formula & symmetry & theory & remark & current spin polarisation P [%] \\
\hline
SrCaMgNbNi20 & Cmm2 & ML-DFT (r2SCAN) & - & 39 \\
strontium calcium molybdenum telluride (SrCaMoTe$_4$) & P4$_2$/mmc & ML-DFT (r2SCAN) & - & 5 \\
NdAu2Ni9 & P-3m1 & ML-DFT (r2SCAN) & 4f moments left out & 41 \\
intermetallic Ca$_3$Mg$_{16}$U & P-31m & ML-DFT (r2SCAN) & - & -8 \\